Estimated by a model fitted to DFT

ML-predicted r²SCAN+rVV10 predicts that Fm-3m Co2FeAl(110) on Fd-3m Si(100) (remark: this method failed a lab check: work of separation) has an ideal work of separation of 3.5 J m⁻².